Estimates, from a fitted model

# ML-estimated relative permittivity; ML-estimated characteristic Debye temperature [kelvin]; ML-estimated bulk modulus [GPa]
P2H4SO4 4.86 270 12.8
strontium calcium vanadium oxide (Sr3CaV2O9) (P-3m1) 12.7 430 81
NaCd(NO2)3 6.3 280 33.0
lithium nickel fluoride (LiNiF3) (Pm-3m) 6.6 530 85
V4Ga2O13 11.9 420 53
KNaSmVO5 11.3 370 61
Ag2F4Ni 7.7 240 73
H2TeGe4O12 8.1 400 59
Li3.12P0.92As0.08O4 5.9 640 67
erbium copper oxide (ErCuO3) 14.1 420 147
As1.98P0.02O3 8.1 240 17.7
calcium tin manganese oxide (CaSn0.53Mn0.47O3) 19.8 560 173
CsNdW2O8 13.4 290 97
CaAlSnO4(OH) 11.4 550 118